All values below are estimates from a machine-learned model of what the named method would give, not calculations or measurements. Some random noise has been added.

The segregation energy that estimated r2SCAN assigns to the Mo3Si (A15)/Si(111) heterointerface hosting substitutional Ga on the Si site (remark: an idealized interface) is -0.8 eV.
Note that the estimated r2SCAN interfacial dopant segregation energy for an extra Cu atom between lattice sites located at the Ge(001)/YPb3 boundary (remark: an idealized interface) is -1.9 eV.
For an interstitial S atom at the interface of Ni (fcc) on SiGe(110) (remark: an idealized interface), estimated r2SCAN gives the interfacial segregation energy as -3.69 eV.
If estimated r2SCAN is used for an extra Mn atom between lattice sites at the interface that Si(111) forms with LaB6 (remark: an idealized interface), the resulting best-site segregation energy (interface minus semiconductor interior) is about -1.4 eV.
Next is a single F interstitial at the Ge(001) face beneath a layer of a-Lu0.8Nb0.2O1.7 (remark: an idealized interface; a learned potential made the glass), where estimated r2SCAN puts the interface segregation energy (referenced to the dopant inside the semiconductor, negative if the best interface site attracts it) at about -1.64 eV.
In estimated r2SCAN, the dopant segregation energy (best interface site relative to the semiconductor interior, negative if the interface is preferred) associated with Sn on the Ge sublattice at the interface that Ge(001) forms with Mo3Ge (remark: an idealized interface) is -0.6 eV.
